Rough figures, taken from calculations and perturbed at random

Task: estimate the approximate HSE06 result for substitutional zirconium on the gallium sublattice beside substitutional zirconium on the gallium sublattice in β-Ga2O3.
Answer: neutral complex dissociation energy -0.88 eV

Q: What does approximate HSE06 give for a nearest-neighbor pair of scandium in place of one aluminum atom and lithium in place of one aluminum atom in wurtzite AlN (P63mc)?
A: The complex binding energy for total charge 0 is 0.09 eV.

Task: estimate the approximate HSE06 result for a V_Hf vacancy paired with a missing oxygen atom in monoclinic HfO2 (P21/c) (remark: the host may rearrange around v_Hf–v_O(+1); the host may rearrange around v_Hf(-1)).
Answer: fixed-charge binding energy (q = +1) 1.71 eV

Q: What does approximate HSE06 give for a single Ca atom replacing Ga with Zn occupying one Ga site as its nearest neighbour in wurtzite GaN?
A: The binding energy with pair and constituents neutral is 0.06 eV.

Q: What does approximate HSE06 give for a nearest-neighbor pair of S in place of one C atom and Ge replacing a Si atom in 4H-SiC?
A: The energy lowering upon pairing, Ge_Si(0) + S_C(+2) → Ge_Si–S_C(+2) is -0.25 eV.

Q: What does approximate HSE06 give for substitutional In on the Si site immediately neighbouring the Zn_Si substitutional defect in c-Si?
A: The complex binding energy with E_F at mid-gap is 0.88 eV.